Compound	Symmetry	Functional	Predicted E_g [eV]
Ba2KO5U	Immm	ML-r2SCAN+rVV10	1.65